Estimates from a network trained on simulations for materials that may not exist:

compound; symmetry; system; functional; remark; result
MoN2; P-6m2; S on N's site; an ML model of the study of a defect (r2SCAN, against HSE06's band edges); further charges may be stable; defect's formation energy in mid-gap, under the growth that favours it 3.49 eV
Rh4Sb3As; Pm; -; ML-r²SCAN; -; plasma frequency 3.36 eV
AlPSb (75% Sb)/InPSb (37.5% Sb) heterojunction on GaSb(001); -; -; ML-HSE06 with spin–orbit coupling; this method failed a lab check; electron barrier from the first layer into the second -0.64 eV
aluminum magnesium calcium silicon oxynitride glass (Al0.43Mg0.34Ca0.17Si0.06O1.008N0.178); -; -; ML-r2SCAN+rVV10; a learned potential made the glass; density 2.95 g/cm³
Bi(0001) on BaO-ended BaZrO3(001) (cubic perovskite structure); -; -; ML-r2SCAN+rVV10; this method failed a lab check; work of separation 0.32 J/m²
In0.3125Al0.4375Ga0.25N/AlGaN (56.25% Al) heterojunction on In0.375Al0.5Ga0.125N(10−10); -; -; ML-HSE06 with spin–orbit coupling; this method failed a lab check; hole barrier from the first layer into the second 0.20 eV
Mo2Ra3O9; No. 8; 300 K; ML-r2SCAN+U; -; isotopically pure lattice thermal conductivity 1.02 W/(m K)
B0.53Ti0.28Si0.19O1.73 glass; -; -; ML-r²SCAN; a learned potential made the glass; static dielectric constant 6.61
Ni7Li3As4; No. 160; -; ML-r²SCAN; -; shear modulus 47.2 GPa
Te0.53Ge0.33In0.14 glass; -; -; ML-r2SCAN+rVV10; a learned potential made the glass; density 5.63 g/cm³
Ba5SrAu4; C2/m; -; ML-r²SCAN; -; bulk modulus 19.3 GPa
BiMg4CaSrSb3; No. 11; antimony-site vacancy; ML-DD-RSH-CAM; further charges may be stable; transition level above valence band (+1/0) 1.05 eV
ThCu2P2(10-11)/orthorhombic CsPbBr3(010) heterojunction; -; -; ML-r2SCAN+rVV10 with HSE06 band edges; -; valence offset (film less substrate) 1.06 eV
amorphous Si60Y24Sr16 oxide; -; -; an ML model of a learned potential; -; density 3.38 g/cm³
crystalline W3ZrN4/a-ZrO2 gate stack; -; -; ML-r²SCAN; a learned potential made the glass; unrelaxed work of separation 1.60 J/m²
MnNi3/AlN(000-1) stack; -; -; ML-r2SCAN with HSE06 band edges; this method failed a lab check; electron barrier 3.07 eV
Be2Ge2AsP3; C2; (30-1) surface, from the bulk band edges; ML-HSE06; -; ionization energy 5.68 eV
Mg2Si(111)/SnS(100) interface; -; -; ML-r2SCAN+rVV10; this method failed a lab check; work of separation 0.59 J/m²
InSb(110)/tetragonal GeO2(100) heterojunction; -; -; ML-r2SCAN+rVV10 with HSE06 band edges; -; valence offset (film less substrate) 3.58 eV
Nb3Hf3Sb4As3S10; No. 63; -; ML-r2SCAN+rVV10; -; predicted band gap 0.00 eV
glassy Fe0.48Co0.36B0.16; -; -; ML-r²SCAN; a learned potential made the glass; formation energy 0.03 eV/atom
Fe/α-Ga2O3(0001) stack; -; -; ML-r²SCAN; -; interface energy 3.31 J/m²
Sc0.5Al0.5Ox glass; -; -; ML-r2SCAN with HSE06's shift; "a learned potential made the glass; this method failed a lab check"; predicted Tauc gap 5.70 eV
C12H12Cu2N8; No. 14; -; ML-r²SCAN; -; formation energy 0.06 eV per atom
PtCoO2(0001) deposited on HoNiSb(110); -; -; ML-r2SCAN+rVV10 with HSE06 band edges; "this method failed a lab check; 4f levels left out"; electron barrier 0.25 eV
Pnma YF3(010) on P-1 In4Sn3O12(001); -; -; ML-r2SCAN+rVV10 with HSE06 band edges; -; valence offset (film less substrate) -2.43 eV
Sr7EuNi7As2P14Ru9; No. 119; -; ML-r²SCAN; -; shear modulus 56 GPa
RuNi2S4; No. 74; -; ML-r²SCAN; -; plasma frequency 2.41 eV
Ca9MnO8(PO4)2; R-3m; -; ML-r2SCAN+U+rVV10; -; shear modulus 57 GPa
Os3Nb/a-ZrO2 gate stack; -; -; ML-r²SCAN; a learned potential made the glass; unrelaxed work of separation 2.98 J/m²
Ga(SO4)F; C2/c; -; ML-r2SCAN+rVV10; -; shear modulus 51 GPa
Ca2MoV5; No. 139; -; ML-r²SCAN; -; predicted band gap 0.00 eV